{"compound": "NaCaF3", "space_group": "Cmcm, No. 63", "method": "ML-r²SCAN", "magnetic moment [μB/atom]": 0.000}